Properties predicted by machine learning for known or invented materials

With ML-r2SCAN, we obtain for Ag4ZnP12 (P21) a lattice vibrational free energy at 298 K of -3 meV/atom.
Calculations on Y18Zn3Te9Ir2F4 (No. 2) with ML-r2SCAN+rVV10 yield an imaginary dielectric function ε2(633 nm) of 8.4.